ML-r2SCAN meta-GGA predicts that the V-In-Al compound VInAl (P-6m2, #187) has a resistivity times mean free path along best axis of 20 ×10⁻¹⁶ Ω m².

ML-r2SCAN+U and HSE06 gives Mg2ScWO6 (P1) a largest longitudinal d of 6 pC/N.

ML-r2SCAN meta-GGA gives Y3AlZnNi16Ru (Amm2, #38) a reflectance (dip in reflectance) of 56 %.

ML-r2SCAN meta-GGA gives the titanium iron cobalt germanide Ti3Fe6Co9Ge7 (I4mm, #107) a cohesive energy of 4.7 eV/atom.

ML-r2SCAN meta-GGA gives Si6Ni7Te4Pt (P2/m, #10) a states at Fermi level with spin-orbit coupling of 0.41 per eV per atom.

ML-r2SCAN+U and HSE06 predicts that SeOClF (Pca21) has a birefringence of 0.18.

ML-HSEsol gives Mg8PdCd7Sn16P32 (P-4) a magnetic moment of 0.00 μB per atom.

ML-r2SCAN meta-GGA gives the Ca-Pd-Zn compound CaPd8Zn2 (C2/m, #12) a plasmonic quality −ε1/ε2 at 633 nm of 0.2.

ML-r2SCAN+rVV10 gives MgCd3GaAsS4 (P-1, #2) (temperature: 300 K) an isochoric heat capacity of 1.6 MJ/(m³ K).

ML-r2SCAN meta-GGA predicts that the vanadium nickel silicide VNiSi (P-62m, #189) has an elastic constant (C13) of 135 GPa.

ML-r2SCAN meta-GGA predicts that zinc tetraphosphide (P4_12_12, #92) has an electron density of states mass of 3 m_e.

ML-r2SCAN meta-GGA gives the sodium scandium cadmium carbide Na5Sc5Cd4C3 (Amm2, #38) a reflectance (450 nm) of 47 %.